Task: estimate the ML-r2SCAN+rVV10 result for amorphous Sb-Se-Ge-In (29 at.% Se, 22 at.% Ge and 12 at.% In, balance Sb) (remark: a learned potential made the glass).
Answer: gravimetric density 5.65 g/cm3

Q: What does ML-r²SCAN give for Co-Ta-B glass (24 at.% Ta and 18 at.% B, balance Co) (remark: a learned potential made the glass)?
A: The gravimetric density is 11.62 g/cm3.

Q: What does ML-r2SCAN+rVV10 give for amorphous Nb32.3Al2.4O26.7N38.5 (remark: a learned potential made the glass)?
A: The gravimetric density is 4.98 g/cm3.

Q: What does ML-r2SCAN+rVV10 give for amorphous B22W16.6O19.1N42.4 (remark: a learned potential made the glass)?
A: The gravimetric density is 6.03 g/cm3.